Surrogate-model predictions

argutite (GeO2), Cl-N pair (Cl_i–N_O) by surrogate HSE06 => binding energy (positive if they attract) (N_O(-1) + Cl_i(+1) → N_O–Cl_i(0)) 1.5 eV
corundum Al2O3 (R-3c), interstitial Ga (Ga_i) diffusion, 1- charge state by ML-estimated r2SCAN => migration barrier 1.66 eV
alpha-GaN, pair made of vanadium in an interstitial position and a vacant N site by ML-HSE06 (remark: shallow levels aren't counted) => transition level above valence band (+4/+3) 0.37 eV
monoclinic ZrO2 (P21/c), Ga on Zr's site next to In on Zr's site by ML-predicted HSE06 => binding energy (positive if they attract) (Ga_Zr(-1) + In_Zr(-1) → Ga_Zr–In_Zr(-2)) -0.02 eV
zinc blende InP (F-43m), vacancy-Re pair (Va_In–Re_In) by ML-estimated HSE06 (remark: shallow levels aren't counted) => transition level above valence band (+1/0) 0.23 eV
beta-Ga2O3, Cr-Lu pair (Cr_i–Lu_Ga) by ML-estimated HSE06 (remark: shallow levels aren't counted) => transition level above valence band (+3/+2) 1.34 eV
baddeleyite-type HfO2, K-W pair (K_i–W_Hf) by ML-HSE06 => binding energy (positive if they attract) (between neutral defects) 1.23 eV
w-AlN, Si-La pair (Si_N–La_Al) by ML-predicted HSE06 => binding energy (positive if they attract) (La_Al(0) + Si_N(+3) → La_Al–Si_N(+3)) 1.82 eV